# Estimates from a network trained on simulations for materials that may not exist (not simulated directly)

YBiSeO6 (space group P-31c)
functional: ML-r2SCAN shifted to the HSE06 gap
refractive index at a wavelength of 589 nm: 2.25

SrCa2Ti2O7 (space group I4/mmm)
functional: ML-r2SCAN shifted to the HSE06 gap
refractive index at a wavelength of 589 nm: 2.19

TiSb2Pb2O9 (space group Cmc21)
functional: ML-r2SCAN shifted to the HSE06 gap
refractive index at a wavelength of 589 nm: 2.27

La4O4SeS2 (space group Amm2)
functional: ML-r2SCAN shifted to the HSE06 gap
refractive index at a wavelength of 589 nm: 2.45

Tl4Ru2OCl10 (space group I4/mmm)
functional: ML-r2SCAN+rVV10 shifted to the HSE06 gap
refractive index at a wavelength of 589 nm: 2.74

Li2SrZnSb2 (space group P-3m1)
functional: ML-r2SCAN+rVV10 shifted to the HSE06 gap
refractive index at a wavelength of 589 nm: 4.15

HgC4O2H4Cl2 (space group C2/m)
functional: ML-r2SCAN+rVV10 shifted to the HSE06 gap
refractive index at a wavelength of 589 nm: 1.90

NaScCr2O8 (space group I-4m2)
functional: ML-r2SCAN shifted to the HSE06 gap
refractive index at a wavelength of 589 nm: 2.31

ScNb4Al2VTe8Se4 (space group R3m)
functional: ML-r2SCAN+rVV10 shifted to the HSE06 gap
refractive index at a wavelength of 589 nm: 3.72

CaSm2Mg2ScAs3O15 (space group P-1)
functional: ML-r2SCAN shifted to the HSE06 gap
refractive index at a wavelength of 589 nm: 1.86

SrUCl6 (space group R-3)
functional: ML-r2SCAN+U shifted to the HSE06 gap
refractive index at a wavelength of 589 nm: 1.72

Cs12S3I4O (space group P21212)
functional: ML-r2SCAN+rVV10 shifted to the HSE06 gap
refractive index at a wavelength of 589 nm: 1.88